Please note that all values here are machine-learned estimates of the indicated method's results, not actual calculations or measurements. Some random noise has been added.

Estimated relaxed work of separation (cost per unit area of detaching the film, with the impurity on the more favourable face) for the RuAl(110)/baddeleyite-type ZrO2(111) junction incorporating 10.1 atoms of Mn per square nanometre (remark: not checked against measurements) (ML-predicted r2SCAN): about 2.0 J/m².
In the case of the nearest-neighbour pair of a single P atom replacing Al and Be on the Al sublattice in α-Al2O3 (remark: all defects neutral), the defect-pair binding energy from ML-predicted HSE06 is 6.91 eV.
The ML-predicted HSE06 functional places the binding energy (cost of moving the two defects far apart, all species neutral) for the Ga-on-Si substitution immediately neighbouring Co at an interstitial site in silicon at 1.21 eV.
For reference, the ML-predicted r2SCAN+rVV10 work of separation for polar orthorhombic hafnia-type HfO2(210) coated with Pd(111), with 0.62 ML of F at the boundary (remark: this method failed a lab check: a work of adhesion's change between two substrates) is 1.60 J/m2.
We report the ML-predicted HSE06 neutral complex binding energy for the first-neighbour pair formed by a single F atom replacing O and O at an interstitial site in LaAlO3 as about 3.7 eV.
